Surrogate-model predictions

estimated r2SCAN predicts that migration of interstitial magnesium in SiC (P63mc) (4H, charge +2) has a long-range migration barrier of 2.43 eV.